| crystal | theory | remark | modulus of elasticity [GPa] |
|---|---|---|---|
| glassy zinc magnesium oxide (Zn0.75Mg0.25O) | ML-r2SCAN+rVV10 | a learned potential made the glass | 94 |
| amorphous Al56La30Hf14 oxynitride with 50% N | ML-r2SCAN+rVV10 | a learned potential made the glass | 124 |
| melt-quenched amorphous W–Co–P (69 at.% W, 21 at.% Co and 10 at.% P) | ML-DFT-r2SCAN | a learned potential made the glass; the modulus is about 15% above a fully relaxed glass's | 217 |
| amorphous Zn72Ga18As10 oxide | ML-r2SCAN+rVV10 | a learned potential made the glass | 89 |
| amorphous Zn69Zr31 oxynitride with 44% N | ML-r2SCAN+rVV10 | a learned potential made the glass | 110 |
| glassy La–Si–N (14 at.% La, 25 at.% Si and 61 at.% N, 2.277 g/cc) | ML-r2SCAN+rVV10 | a learned potential made the glass | 139 |
| glassy SnZnZrOx (Sn:Zn:Zr = 68:26:6) | ML-r2SCAN+rVV10 | a learned potential made the glass | 123 |
| glassy SiLaYOx (Si:La:Y = 50:39:11) | ML-r2SCAN+rVV10 | a learned potential made the glass | 79 |
| glassy Zn–Sb–Se (66 at.% Zn, 8 at.% Sb and 26 at.% Se) | ML-r2SCAN+rVV10 | a learned potential made the glass | 53 |
| glassy BNbTiOx (B:Nb:Ti = 63:19:18) | ML-r2SCAN+rVV10 | a learned potential made the glass | 52 |
| glassy Zr-Hf-O-N (cation ratio Zr:Hf = 51:49, N/(N+O) = 0.16) | ML-r2SCAN+rVV10 | a learned potential made the glass | 151 |
| amorphous P45S55 | ML-r2SCAN+rVV10 | a learned potential made the glass | 14 |